Task: estimate the ML-r²SCAN result for NbIrF [No. 11].
Answer: estimated energy band gap 0.00 eV

Q: What does ML-r²SCAN give for CrBiO₄ [No. 14]?
A: The estimated energy band gap is 0.35 eV.

Task: estimate the ML-r²SCAN+U result for K4CoCr3O8 [P2/m].
Answer: estimated energy band gap 2.38 eV

Task: estimate the ML-r²SCAN+rVV10 result for Li₁₅AgBi₂C₉O₁₀ [No. 11].
Answer: estimated energy band gap 0.16 eV

Q: What does ML-r²SCAN+rVV10 give for Ca3P16Br2 [R-3m]?
A: The estimated energy band gap is 1.68 eV.

Q: What does ML-r²SCAN+rVV10 give for PtSi₃S₈ [No. 166]?
A: The estimated energy band gap is 1.32 eV.

Q: What does ML-r²SCAN give for TiFeCo₄Ge₂ [No. 194]?
A: The estimated energy band gap is 0.00 eV.

Q: What does ML-r²SCAN give for Na3Ag2ReO6 [C2/m]?
A: The estimated energy band gap is 1.06 eV.

Q: What does ML-r²SCAN give for Li₂₁La₈As₁₄P₂ [No. 5]?
A: The estimated energy band gap is 0.00 eV.

Task: estimate the ML-r²SCAN+rVV10 result for KAsW₆S₁₄ [No. 174].
Answer: estimated energy band gap 1.55 eV

Task: estimate the ML-r²SCAN result for Zr₂Zn₃Al [No. 166].
Answer: estimated energy band gap 0.00 eV

Task: estimate the ML-r²SCAN result for BaThN2 [R-3m].
Answer: estimated energy band gap 0.52 eV

Q: What does ML-r²SCAN give for Mg₄RhNi [No. 12]?
A: The estimated energy band gap is 0.00 eV.

Task: estimate the ML-r²SCAN result for BaAl₃Ge [No. 123].
Answer: estimated energy band gap 0.00 eV

Q: What does ML-r²SCAN give for ZrScGa₂Sn₂ [No. 8]?
A: The estimated energy band gap is 0.00 eV.

Task: estimate the ML-r²SCAN result for ZrVB₄ [No. 55].
Answer: estimated energy band gap 0.00 eV